Surrogate-model predictions

At the ML-HSE06 level, Mg at a site normally held by Hf directly beside substitutional Te on the O site in monoclinic HfO2 in P21/c (remark: shallow levels aren't counted) shows a +4/+2 level, VBM-referenced of 1.39 eV.